ML-r²SCAN gives HfCo$_{3}$B$_{2}$ [P6/mmm, hexagonal] an interband ε2 (1.5 eV) of 28.5. ML-r²SCAN gives ScPbO [P4/nmm, tetragonal] an interband ε2 (1.5 eV) of 4.99. ML-r²SCAN gives La2Ga5MoWN10 [Amm2] an interband ε2 (1.5 eV) of 2.72. ML-r²SCAN predicts that Li2BeSn [F-43m] has an interband ε2 (1.5 eV) of 7.5. ML-r²SCAN predicts that FeAsIrW [Cmcm, orthorhombic] has an interband ε2 (1.5 eV) of 31.5. ML-r²SCAN+rVV10 predicts that Ca$_{4}$Te$_{4}$Mo$_{2}$IrRh [P4/mmm, tetragonal] has an interband ε2 (1.5 eV) of 8.1. ML-r²SCAN predicts that CaNi$_{5}$Al [P4/mmm, tetragonal] has an interband ε2 (1.5 eV) of 29.0. ML-r²SCAN predicts that Hf$_{2}$Zr$_{2}$N$_{3}$ [P2$_{1}$/c, monoclinic] has an interband ε2 (1.5 eV) of 20.3. ML-r²SCAN gives MgAg$_{3}$Ga$_{2}$ [C2/m, monoclinic] an interband ε2 (1.5 eV) of 29.0. ML-r²SCAN gives Sr2Zn4Cu5 [Immm] an interband ε2 (1.5 eV) of 19.1. ML-r²SCAN predicts that Pr3YGa8Pt8 [P63mc] has an interband ε2 (1.5 eV) of 18.9. ML-r²SCAN predicts that Ta$_{3}$Cu$_{6}$Si$_{2}$Mo$_{4}$ [R$\bar{3}$m, rhombohedral] has an interband ε2 (1.5 eV) of 33.4. ML-r²SCAN predicts that La$_{5}$Ca$_{3}$ [I4/mcm, tetragonal] has an interband ε2 (1.5 eV) of 25.2. ML-r²SCAN predicts that V$_{2}$WGe [P4$_{2}$/mmc, tetragonal] has an interband ε2 (1.5 eV) of 38.2. ML-r²SCAN gives YPtZn$_{4}$ [Cmcm, orthorhombic] an interband ε2 (1.5 eV) of 25.0. ML-r²SCAN predicts that NiRu$_{4}$Ir$_{5}$ [P4/mmm, tetragonal] has an interband ε2 (1.5 eV) of 48.2. ML-r²SCAN predicts that CaGa$_{2}$AlIn [Imm2, orthorhombic] has an interband ε2 (1.5 eV) of 26.3. ML-r²SCAN predicts that La$_{4}$Ta$_{3}$O$_{4}$ [Amm2, orthorhombic] has an interband ε2 (1.5 eV) of 16.1. ML-r²SCAN predicts that Zn$_{3}$Pt$_{4}$Mn$_{2}$ [C2/m, monoclinic] has an interband ε2 (1.5 eV) of 28.0. ML-r²SCAN predicts that Ta$_{2}$NbMo [R$\bar{3}$m, rhombohedral] has an interband ε2 (1.5 eV) of 17.2. ML-r²SCAN predicts that ScY$_{2}$Ni$_{3}$ [R$\bar{3}$m, rhombohedral] has an interband ε2 (1.5 eV) of 22.8. ML-r²SCAN predicts that Er2Al8Ga3Mo7Ru6 [Cmcm] has an interband ε2 (1.5 eV) of 29.2. ML-r²SCAN predicts that CaMo$_{2}$As$_{2}$ [I4/mmm, tetragonal] has an interband ε2 (1.5 eV) of 13.5. ML-r²SCAN+rVV10 predicts that BaSbSe$_{2}$F [P4/nmm, tetragonal] has an interband ε2 (1.5 eV) of 12.9.